Predictions of a model fitted to DFT for known or invented materials (not first-principles results)

ML-HSE06+SOC run on In0.125Al0.875As0.375P0.625/Si0.875Ge0.0625Sn0.0625 on Si0.75Ge0.25(001) finished: predicted second layer's gap = 0.95 eV
ML-HSE06+SOC run on In0.5Al0.5As0.5625P0.4375/In0.1875Al0.6875Ga0.125As0.125Sb0.875 heterostructure on InAs(001) finished: predicted second layer's gap = 1.33 eV
ML-HSE06+SOC run on Mg0.1875Zn0.8125O/In0.125Al0.625Ga0.25N on GaN(0001) finished: predicted second layer's gap = 3.61 eV
ML-HSE06+SOC run on In0.75Ga0.25As0.8125Sb0.1875/AlAs0.1875Sb0.8125 heterostructure on GaSb(110) finished: predicted second layer's gap = 1.51 eV
ML-HSE06+SOC run on Cd0.9375Mg0.0625S0.5625Te0.4375/In0.8125Al0.1875As on In0.875Al0.125As(001) finished: predicted second layer's gap = 0.69 eV
ML-HSE06+SOC run on In0.25Ga0.75As0.375P0.625/In0.5Al0.5As0.5P0.5 on GaAs0.75P0.25(001) finished: predicted second layer's gap = 1.79 eV
ML-HSE06+SOC run on In0.625Al0.3125Ga0.0625P/GaAs heterostructure on GaAs(001) finished: predicted second layer's gap = 1.30 eV
ML-HSE06+SOC run on GaAs0.0625Sb0.9375/InAs0.875Sb0.125 on GaSb(110) finished: predicted second layer's gap = 0.128 eV
ML-HSE06+SOC run on CdSe/ZnSe0.3125Te0.6875 heterostructure on GaAs0.3125Sb0.6875(110) finished: predicted second layer's gap = 1.82 eV
ML-HSE06+SOC run on In0.3125Ga0.6875As0.4375P0.5625/Zn0.875Mg0.125Se0.75Te0.25 heterostructure on GaAs(110) finished: predicted second layer's gap = 2.02 eV
ML-HSE06+SOC run on Zn0.375Cd0.625Se/In0.5Al0.5As on InAs(110) finished: predicted second layer's gap = 0.91 eV
ML-HSE06+SOC run on Cd0.8125Mg0.1875S0.375Se0.625/Zn0.5625Mg0.4375S0.4375Te0.5625 heterostructure on GaSb(110) finished: predicted second layer's gap = 1.90 eV